Rb5SnAs2Sb in P21/c was studied in ML-HSE06, where its predicted E$_{g}$ (with SOC) equals 1.13 eV.
Within ML-r²SCAN, Hf3Al3FeRu2 in P42/mmc is found to have a predicted E$_{g}$ (with SOC) of 0.00 eV.
ZnBaGe in C2/m was studied in ML-r²SCAN, where its predicted E$_{g}$ (with SOC) equals 0.00 eV.
Li3AlP2 in I-42d was studied in ML-HSE06, where its predicted E$_{g}$ (with SOC) equals 2.00 eV.
EuTe$_{5}$ in Cmmm was studied in ML-r2SCAN+rVV10, where its predicted E$_{g}$ (with SOC) equals 0.00 eV.
ScBiSe$_{3}$ in R3c was studied in ML-r²SCAN, where its predicted E$_{g}$ (with SOC) equals 0.83 eV.
BiAcRb$_{2}$S$_{4}$ in P2/m was studied in ML-r2SCAN+rVV10, where its predicted E$_{g}$ (with SOC) equals 1.84 eV.
Within ML-r²SCAN, PtGa$_{3}$Zn$_{3}$ZrSr in P$\bar{6}$ is found to have a predicted E$_{g}$ (with SOC) of 0.00 eV.
Within ML-r²SCAN, CoVY$_{6}$Sb$_{10}$ in Im$\bar{3}$ is found to have a predicted E$_{g}$ (with SOC) of 0.00 eV.
Within ML-r²SCAN, Mn$_{4}$La$_{5}$Hf in P4/mmm is found to have a predicted E$_{g}$ (with SOC) of 0.00 eV.
Mn$_{2}$Ga$_{2}$Ag$_{3}$LaO$_{12}$ in Pn$\bar{3}$ was studied in ML-HSE06, where its predicted E$_{g}$ (with SOC) equals 0.39 eV.
Within ML-r²SCAN, Sb3ScIr2O12 in C2/c is found to have a predicted E$_{g}$ (with SOC) of 0.61 eV.